Approximate values from a learned model for known or invented materials.

Ba8Bi7Pt8C (P-3m1) by ML-r2SCAN meta-GGA => interband ε2 (2 eV) 12
Ca2LaZn4 (Immm) by ML-r2SCAN meta-GGA => interband ε2 (2 eV) 10
Mg4Al7Ga6 (Im-3m) by ML-r2SCAN meta-GGA => interband ε2 (2 eV) 31
CaHfNi4Al2 (P-62m) by ML-r2SCAN meta-GGA => interband ε2 (2 eV) 14
Sc₆In₅Sb (Immm) by ML-r2SCAN meta-GGA => interband ε2 (2 eV) 19
Zn₃Ni₂₄Pd₂Pt₄ (C2/m) by ML-r2SCAN meta-GGA => interband ε2 (2 eV) 21
Ca₂Ir₃GaGe₄ (P4̄m2) by ML-r2SCAN meta-GGA => interband ε2 (2 eV) 11
BaNbRuAs₂ (I4̄m2) by ML-r2SCAN meta-GGA => interband ε2 (2 eV) 12